# Learned estimates of DFT results for possibly hypothetical materials

Crystal, Space group, Case, Functional, Remark, Result
Bi2CuTiO6, "P1, #1", -, ML-r2SCAN+U and HSE06, -, ε∞ 5.51
amorphous aluminum hafnium tellurium oxide (Al0.47Hf0.47Te0.06O1.765), -, -, ML-r2SCAN+rVV10, a learned potential made the glass, Young's modulus E 145 GPa
CuAu(101)/YAlO3(100) (orthorhombic perovskite type) stack, -, -, ML-r2SCAN+rVV10 with HSE06 band edges, -, electron injection barrier 3.61 eV
a-Si26.3La9.2B4.4O34.3N25.8, -, -, ML-r2SCAN meta-GGA, a learned potential made the glass, static dielectric constant 10.8
ScSb, "Pnma, #62", "antimony vacancy migration, path: the easiest", ML-r2SCAN on a learned potential's paths, -, migration barrier Em 1.34 eV
NbAlCr2Mo2O13, C2/c, -, ML-HSE06 hybrid DFT, -, static dielectric constant κ 12.5
Cd2InMo3Se8, "R-3m, #166", -, ML-r2SCAN meta-GGA, -, "average lattice thermal conductivity κL at room temperature without isotope scattering (Boltzmann transport equation, r2SCAN) 5.5 W m-1 K-1"
N10H5IO3, "P-1, #2", -, ML-r2SCAN+rVV10, -, conduction-band effective mass 6.0 mₑ
SrMg7Al3Ga7, P-4, -, ML-r2SCAN meta-GGA, -, bare plasma frequency ωpl 4.38 eV
Si0.5Zr0.5O1.71N0.19/AlGaAs2 interface, -, -, ML-r2SCAN with hybrid band edges, a learned potential made the glass; this method failed a lab check, electron barrier height 1.34 eV
amorphous magnesium silicon titanium oxide (Mg0.58Si0.33Ti0.09O1.42), -, -, ML-r2SCAN meta-GGA, a learned potential made the glass, predicted electronic band gap taking tail states into account 3.43 eV
amorphous germanium lanthanum yttrium oxide (Ge0.59La0.26Y0.15O1.795), -, -, ML-r2SCAN+rVV10, a learned potential made the glass, formation energy -2.59 eV atom⁻¹
Ho2TlV2FeO11, Pnma, -, ML-r2SCAN+U, -, bulk elastic modulus 136 GPa
VSe(AsSe4), P4/n, -, ML-r2SCAN+rVV10, -, shear modulus of elasticity 14.3 GPa
Cd3Ge3Te4S5, "Fddd, #70", "antisite sulfur on the tellurium sublattice, growth conditions most conducive to defect formation", ML-r2SCAN+rVV10 with HSE06 band edges, further charges may be stable, formation energy (EF = Eg/2) -0.06 eV
a-(Si0.52Hf0.48)O2, -, -, ML-r2SCAN with HSE06's shift, a learned potential made the glass; this method failed a lab check, predicted Tauc-plot optical bandgap 6.02 eV
Ca2MgB2, "Immm, #71", -, ML-r2SCAN meta-GGA, -, electrical resistivity at 300 K 15.5 μΩ-cm
(0001)-oriented ScTi3N4 surface, "P63/mmc, #194", -, ML-r2SCAN meta-GGA, -, ΔE_ads(OOH) at the r²SCAN level 1.20 eV
ZrSe3, "P21/m, #11", carbon on the selenium site, ML-DD-RSH-CAM, further charges may be stable, (-/0) level relative to the valence band maximum 0.81 eV
YTiNbO6, "P-3m1, #164", -, ML-r2SCAN meta-GGA, -, bulk elastic modulus 169 GPa
BaMg10Pd2, "Fmmm, #69", -, ML-r2SCAN meta-GGA, -, bare plasma frequency ωpl 4.20 eV
NbSi2(10-10) (P6222) on top of CaZrO3(001) (Pnma), -, -, ML-r2SCAN+rVV10 with HSE06 band edges, this method failed a lab check, electron injection barrier 1.37 eV
(130)-oriented Nb3Si surface, "P42/n, #86", -, ML-r2SCAN meta-GGA, -, surface energy γ 2.47 J m-2
"a-Sn-Ge-Te-In (29 at.% Ge, 21 at.% Te and 9 at.% In, balance Sn)", -, -, ML-r2SCAN+rVV10, a learned potential made the glass, formation energy 0.06 eV atom⁻¹
P4/mmm MnPt(001) on R-3m Sr3V2O8(0001), -, -, ML-r2SCAN+rVV10 with HSE06 band edges, this method failed a lab check, electron injection barrier 0.56 eV
La(001)/ZnO(10−10) (wurtzite type) stack, -, -, ML-r2SCAN+rVV10, this method failed a lab check, work of interfacial separation per unit area 2.39 J m-2
Ca2U3O4Cl14, P-1, "(10-1) surface, from the bulk band edges", ML-r2SCAN meta-GGA, -, ionization potential 7.98 eV
amorphous Si51Ta29Mg20 oxide, -, -, ML-r2SCAN meta-GGA, a learned potential made the glass, formation energy -2.93 eV atom⁻¹
1L GaTe/Ta(110) interface, -, -, ML-r2SCAN+rVV10, -, unrelaxed work of adhesion 1.58 J m-2
"InxAl1−xAs (x = 0.4375)/In0.5625Ga0.4375As0.0625P0.9375, pseudomorphic on Ge(110)", -, -, ML-HSE06 + SOC, this method failed a lab check, valence band offset (first layer relative to the second layer) 0.27 eV
a-Ta14.7Si11.8La6.2O62.6N4.7, -, -, ML-r2SCAN meta-GGA, a learned potential made the glass, formation energy -2.96 eV atom⁻¹
KRa2Ni2F9, "R3m, #160", -, ML-r2SCAN+U, -, enthalpy of formation -3.24 eV atom⁻¹